Q: What does ML-r2SCAN+rVV10 with HSE06 band edges give for a NaBr (100) [Fm-3m]/KO (010) [Cmce] heterostructure?
A: The valence-band edge of NaBr above that of KO is -2.3 eV.

Q: What does ML-r2SCAN+rVV10 with HSE06 band edges give for a GaSb (110) [F-43m]/HgCdTe2 (100) [P-4m2] [zincblende (110)] heterostructure?
A: The valence-band edge of GaSb above that of HgCdTe2 is 0.6 eV.

Task: estimate the ML-r2SCAN+rVV10 with HSE06 band edges result for a CdS (110) [F-43m]/KHgF3 (100) [Pm-3m] heterostructure.
Answer: valence-band edge of CdS above that of KHgF3 0.8 eV

Q: What does ML-r2SCAN+rVV10 with HSE06 band edges give for an Ag2O3 (010) [Fdd2]/Y2SiO5 (11-1) [C2/c] heterostructure?
A: The valence-band edge of Ag2O3 above that of Y2SiO5 is 0.1 eV.

Task: estimate the ML-r2SCAN+rVV10 with HSE06 band edges result for a Ca2Al2O5 (110) [Ima2]/YN (100) [Fm-3m] heterostructure, coincidence cell 2.
Answer: valence-band edge of Ca2Al2O5 above that of YN -1.8 eV

Task: estimate the ML-r2SCAN+rVV10 with HSE06 band edges result for a NaBr (100) [Fm-3m]/Bi2OS2 (001) [P4/nmm] heterostructure, coincidence cell 2.
Answer: valence-band edge of NaBr above that of Bi2OS2 -1.5 eV

Task: estimate the ML-r2SCAN+rVV10 with HSE06 band edges result for an InSe (0001) [P-6m2]/BaSiO3 (001) [P212121] heterostructure, coincidence cell 2.
Answer: valence-band edge of InSe above that of BaSiO3 1.0 eV

Q: What does ML-r2SCAN+rVV10 with HSE06 band edges give for a GaAs (110) [F-43m]/C (110) [Fd-3m] heterostructure?
A: The valence-band edge of GaAs above that of C is 0.2 eV.

Task: estimate the ML-r2SCAN+rVV10 with HSE06 band edges result for F-43m InP(110) on Pnma MoO3(100).
Answer: valence-band edge of InP above that of MoO3 2.5 eV

Q: What does ML-r2SCAN+rVV10 with HSE06 band edges give for an AlF3 (01-12) [R-3c]/BaSnO3 (110) [Pm-3m] heterostructure?
A: The valence-band edge of AlF3 above that of BaSnO3 is -3.1 eV.

Q: What does ML-r2SCAN+rVV10 with HSE06 band edges give for an InF3 (10-14) [R-3c]/GeSe (100) [Pnma] heterostructure?
A: The valence-band edge of InF3 above that of GeSe is -5.2 eV.

Task: estimate the ML-r2SCAN+rVV10 with HSE06 band edges result for a Te (10-10) [P3121]/GaAs (111)A [F-43m] heterostructure, coincidence cell 3.
Answer: valence-band edge of Te above that of GaAs 0.3 eV

Task: estimate the ML-r2SCAN+rVV10 with HSE06 band edges result for a CsN3 (112) [I4/mcm]/WSe2 (0001) [P63/mmc] heterostructure.
Answer: valence-band edge of CsN3 above that of WSe2 -0.6 eV

Task: estimate the ML-r2SCAN+rVV10 with HSE06 band edges result for a Gd2Sn2O7 (110) [Fd-3m]/YFeO3 (110) [Pnma] heterostructure (remark: 4f levels left out).
Answer: valence-band edge of Gd2Sn2O7 above that of YFeO3 -0.7 eV

Task: estimate the ML-r2SCAN+rVV10 with HSE06 band edges result for a K2O (110) [Fm-3m]/Na2Se (111) [Fm-3m] heterostructure.
Answer: valence-band edge of K2O above that of Na2Se 0.6 eV

Task: estimate the ML-r2SCAN+rVV10 with HSE06 band edges result for Fm-3m CaF2(110) on Pn-3m Cu2O(110).
Answer: valence-band edge of CaF2 above that of Cu2O -4.9 eV

Q: What does ML-r2SCAN+rVV10 with HSE06 band edges give for a Cr2O3 (10-11) [R-3c]/Bi2Te3 (0001) [R-3m] heterostructure?
A: The valence-band edge of Cr2O3 above that of Bi2Te3 is -1.4 eV.

Task: estimate the ML-r2SCAN+rVV10 with HSE06 band edges result for P21/c Ba2Bi2O5(100) on Fd-3m Ge(111).
Answer: valence-band edge of Ba2Bi2O5 above that of Ge -2.1 eV

Q: What does ML-r2SCAN+rVV10 with HSE06 band edges give for a BeTe (110) [F-43m]/RuSi (110) [P213] heterostructure?
A: The valence-band edge of BeTe above that of RuSi is -0.7 eV.

Q: What does ML-r2SCAN+rVV10 with HSE06 band edges give for a Cu2ZnSiTe4 (110) [I-42m]/CaSe (100) [Fm-3m] heterostructure, coincidence cell 2?
A: The valence-band edge of Cu2ZnSiTe4 above that of CaSe is 0.8 eV.

Q: What does ML-r2SCAN+rVV10 with HSE06 band edges give for P-4m2 InGaAs2(100) [zincblende (110)] on F-43m LiAlSi(110)?
A: The valence-band edge of InGaAs2 above that of LiAlSi is -0.4 eV.

Task: estimate the ML-r2SCAN+rVV10 with HSE06 band edges result for Fm-3m Mg2Si(111) on P63mc CdS(11-20).
Answer: valence-band edge of Mg2Si above that of CdS 1.7 eV

Q: What does ML-r2SCAN+rVV10 with HSE06 band edges give for a La2O3 (0001) [P-3m1]/MgF2 (101) [P42/mnm] heterostructure?
A: The valence-band edge of La2O3 above that of MgF2 is 3.3 eV.

Q: What does ML-r2SCAN+rVV10 with HSE06 band edges give for a KMnF3 (111) [Pm-3m]/Ag2BaS2 (0001) [P-3m1] heterostructure?
A: The valence-band edge of KMnF3 above that of Ag2BaS2 is -0.9 eV.